Estimates for ideal, clean interfaces

Within estimated r2SCAN+rVV10, Im-3m K(110) on P21/c Bi2O3(10-1) (remark: this method failed a lab check: work of separation) is found to have a work of separation per unit area of 0.86 J/m2.

Within estimated r2SCAN+rVV10, TaN(10-10) (P-6m2)/tetragonal CuAl₂(101) is found to have a work of separation per unit area of 2.15 J/m2.